Estimates, from a fitted model

Table. ML-estimated lattice constant a [Angstrom].
Nd₃₃Fe₁₃Nb₁₈C₃₄ (Im3̄m) = 6.4
Sr3BiH (Pm-3m) = 5.21
Pr₂TlCo₂ (P4/mbm) = 7.3
TbVS4 (I41/amd) = 8.5
NdMn₀.₅₂Co₁.₄₈Si₂ (I4/mmm) = 4.00
LiCaHg₂B₂O₆F (P3̄1c) = 7.7
Tm₀.₉₅Ce₀.₀₅ (P6₃/mmc) = 4.45
K4Al3Ge3ClO12 (P-43n) = 8.8
BaMn1.3Fe0.7As2 (I4/mmm) = 4.10
Ni4Br6O (P63mc) = 6.22
CeCu₂Sn₂ (I4/mmm) = 4.39
Pr₃Sn₀.₆Ge₀.₄N₀.₉O₀.₀₅ (Pm3̄m) = 5.30
Na₃AgGe₂ (Fd3̄m) = 9.7
Pr₀.₉La₀.₁Si₂Ni₂ (I4/mmm) = 4.13
RbNiRuF₆ (Fd3̄m) = 9.5
NaPGe (P6₃mc) = 3.69